{"formula": "YSn2", "sg": "I41/amd", "xc": "ML-DFT-r2SCAN", "average linear thermal expansion coefficient at room temperature [10⁻⁶/K]": 16}
{"formula": "FeCrN2", "sg": "I-42d", "xc": "ML-DFT-r2SCAN", "average linear thermal expansion coefficient at room temperature [10⁻⁶/K]": 3}
{"formula": "orthorhombic EuO9Si4", "sg": "Cmcm", "xc": "ML-r²SCAN, quasi-harmonic to first order", "direction-averaged linear expansion coefficient α_L(300 K) computed with the r2SCAN functional [10⁻⁶/K]": 6}
{"formula": "triclinic boron bismuthide (BBi)", "sg": "P-1", "xc": "ML-DFT-r2SCAN", "average linear thermal expansion coefficient at room temperature [10⁻⁶/K]": 12}